Q: What does ML-r2SCAN+rVV10 give for As4Pb4Sb2Se15Sn2 (P21) (remark: without LO-TO splitting)?
A: The highest zone-center phonon frequency is 268 cm-1.

Q: What does ML-HSE06 + SOC give for the interface of ZnxCd1−xSe (x = 0.6875) with Zn0.5625Cd0.1875Mg0.25S0.3125Se0.6875, (110) orientation, at the in-plane lattice constant of Zn0.6875Cd0.3125Se (remark: this method failed a lab check)?
A: The hole barrier from the first layer into the second is 0.33 eV.

Task: estimate the ML-r²SCAN result for Cu15Se8(001) surface (Pmn21).
Answer: work function 5.07 eV

Task: estimate the ML-r2SCAN+rVV10 with HSE06 band edges result for cubic CsCl(110) with a cubic KCl(110) overlayer.
Answer: valence offset (film less substrate) -0.30 eV

Task: estimate the ML-r²SCAN result for lutetium hydroxide (P63/m).
Answer: hole mass 1.22 m_e

Task: estimate the ML-r²SCAN result for AlGeSe (R-3m).
Answer: mean electron effective mass 0.41 m_e

Q: What does ML-r2SCAN+rVV10 with HSE06 band edges give for single-layer GeS/TaS2 (remark: this method failed a lab check)?
A: The electron barrier is 2.23 eV.

Q: What does ML-r²SCAN give for Cu3Ga3Y (P-3m1)?
A: The phonon-limited resistivity at 300 K is 15.9 μΩ cm.

Q: What does ML-r²SCAN give for LiNaSe(100) surface (Pnma)?
A: The ionization energy is 3.58 eV.

Q: What does ML-r2SCAN and r2SCAN+rVV10 give for Mg4Hf3S10 (I4/mmm)?
A: The electronic permittivity is 6.45.

Task: estimate the ML-r²SCAN result for Cu4Ru (I4/m).
Answer: phonon-limited resistivity at 300 K 14.6 μΩ cm

Q: What does ML-HSE give for TlI3 (C2/m)?
A: The electronic permittivity is 5.75.

Task: estimate the ML-HSE06 + SOC result for the interface of In0.75Ga0.25As0.875Sb0.125 with Ge, (001) orientation, at the in-plane lattice constant of ZnSe (remark: this method failed a lab check).
Answer: hole barrier from the first layer into the second -0.11 eV

Q: What does ML-r2SCAN+rVV10 give for amorphous Si65Ti35 oxide (remark: a learned potential made the glass)?
A: The density is 2.61 g/cm³.

Task: estimate the ML-r2SCAN with hybrid band edges result for amorphous Si0.6Zr0.4O2 on Ge (remark: a learned potential made the glass; this method failed a lab check).
Answer: electron barrier 3.37 eV

Task: estimate the ML-r2SCAN+rVV10 result for orthorhombic ZrPtGe(101)/tetragonal SmSF(001) (remark: this method failed a lab check).
Answer: work of separation 1.51 J/m²